# Values estimated by a neural network for known or invented materials (not calculations)

[ML-r2SCANh] SiPoO4 in Pnna: static ε_r = 17.7
[an ML model of a dielectric-dependent hybrid+SOC] NaTaO3–KSb0.75Nb0.25O3 heterointerface, coherently strained to (001)-oriented SrTiO3 (remark: this method failed a lab check): conduction band lineup (KNb0.25Sb0.75O3 measured from NaTaO3) = -1.11 eV
[ML-r2SCAN] ZrTaAl5Fe in Cmmm, (041) surface: surface energy per unit area = 1.79 J m⁻²
[ML-r2SCAN] HfB2 (hafnium diboride) in P6/mmm, (30-31) surface plane: workfunction = 4.00 eV
[ML-r2SCAN] HfO2–BiMo interface, with 7 interfacial O atoms per nm² (remark: a learned potential made the glass; this method failed a lab check): EWF = 4.74 eV
[ML-r2SCAN+rVV10] bilayer NbPSe3 (remark: this method failed a lab check): W_sep = 0.302 J m⁻²
[ML-HSE06] InNb4Te8 in P6_3/mmc: estimated band gap E_g = 0.00 eV
[an ML model of the study of a defect (r2SCAN, against HSE06's band edges)] zinc-blende beryllium telluride, Ag-on-Te substitution (AgTe) (remark: further charges may be stable): ΔH_f of the defect at E_F = E_VBM + E_g/2 in its most favorable growth limit = 3.32 eV
[ML-HSE06+SOC] Al0.8125Ga0.1875As0.375Sb0.625–InAs heterointerface, coherently strained to (001)-oriented InP (remark: this method failed a lab check): conduction band lineup (InAs measured from Al0.8125Ga0.1875As0.375Sb0.625) = -1.14 eV
[ML-r2SCAN] NbIr/InAlP2(001) contact: specific interfacial energy = 0.57 J m⁻²
[ML-HSE06] glassy Si0.8Ta0.2OxNy (N/(N+O) = 0.06) (remark: a learned potential made the glass): estimated band gap (tail states included) = 4.26 eV
[ML-r2SCAN, quasi-harmonic to first order] Ti5Mn4Ir in P4/mmm: average linear CTE at 300 K (r2SCAN) = 9.9 ppm/K
[ML-r2SCAN] ZrO2–Sc3Au interface (remark: a learned potential made the glass): unrelaxed work of adhesion = 4.51 J m⁻²
[ML-r2SCAN+rVV10 with HSE06 band edges] Fm-3m KF(100) on Fd-3m Y2Ti2O7(100): valence band lineup (KF measured from Y2Ti2O7) = -2.48 eV
[ML-r2SCAN] LiNb10Ge8 in R3m: estimated band gap E_g = 0.00 eV
[ML-r2SCAN with HSE06 band edges] Ag2ZnSiS4 in Pc, Ge-on-Si substitution (GeSi), at the chemical potential limit most favorable to the defect (remark: further charges may be stable): E_form (E_F at midgap) = 0.06 eV